Estimates for ideal, clean interfaces

trigonal ZrS2(0001) covered by tetragonal Hf2Si(101) was studied in ML-estimated r²SCAN+rVV10 (remark: this method failed a lab check: work of separation), where its interfacial work of separation equals 1.54 J/m².
Within ML-estimated r²SCAN+rVV10, Ca(111) on WSi-ended W5Si3(110) (W5Si3 structure) (remark: this method has passed no lab check, and failed one on pairs that react) is found to have an interfacial work of separation of 2.49 J/m².
Within ML-estimated r²SCAN+rVV10, C49 HfGe2(021) covered by hexagonal PdTe(10-10) is found to have an interfacial work of separation of 1.35 J/m².
tetragonal Pt2Si(101) covered by orthorhombic PdSi(101) was studied in ML-estimated r²SCAN+rVV10, where its interfacial work of separation equals 2.5 J/m².
Within ML-estimated r²SCAN+rVV10, hexagonal K3P(10-10) covered by orthorhombic Zr3AlN(001) (remark: this method failed a lab check: work of separation) is found to have an interfacial work of separation of 1.2 J/m².
zircon GdVO4(110) covered by hexagonal GaN(10-10) was studied in ML-estimated r²SCAN+rVV10, where its interfacial work of separation equals 1.08 J/m².
hexagonal GaN(11-20) covered by B2 TlCl(100) was studied in ML-estimated r²SCAN+rVV10, where its interfacial work of separation equals 0.48 J/m².
monoclinic Gd3BiO3(001) covered by chalcopyrite CuBS2(101) was studied in ML-estimated r²SCAN+rVV10, where its interfacial work of separation equals 1.11 J/m².
β-Co(110) covered by orthorhombic CaTi2O4(001) was studied in ML-estimated r²SCAN+rVV10, where its interfacial work of separation equals 2.45 J/m².
Within ML-estimated r²SCAN+rVV10, Pm-3m FeRh(110) on P3221 SiO2(10-10) (remark: this method failed a lab check: work of separation) is found to have an interfacial work of separation of 2.62 J/m².
orthorhombic perovskite SrNbO3(101) covered by cubic Ba3SnO(100) was studied in ML-estimated r²SCAN+rVV10, where its interfacial work of separation equals 2.25 J/m².
α-Li2O(111) covered by trigonal Ge2Sb2Te5(0001) was studied in ML-estimated r²SCAN+rVV10, where its interfacial work of separation equals 0.27 J/m².
rhombohedral TlBiS2(01-12) covered by orthorhombic Ag5SbS4(010) was studied in ML-estimated r²SCAN+rVV10, where its interfacial work of separation equals 0.6 J/m².
Within ML-estimated r²SCAN+rVV10, L12 NbRh3(100) covered by rhombohedral Ni3S2(10-11) is found to have an interfacial work of separation of 3.19 J/m².
Zn(0001) deposited on PtSi(011) was studied in ML-estimated r²SCAN+rVV10 (remark: this method has passed no lab check, and failed one on pairs that react), where its interfacial work of separation equals 1.68 J/m².
Within ML-estimated r²SCAN+rVV10, pyrite-type PdAs2(111) covered by cubic Laves phase MgCu2(111) is found to have an interfacial work of separation of 2.6 J/m².